Compound & Symmetry & Method & Speed of sound (transverse waves) [km s⁻¹] \\
\hline
Ca7 Ge9 In7 Sc3 & C2/m & ML-r2SCAN & 2.54 \\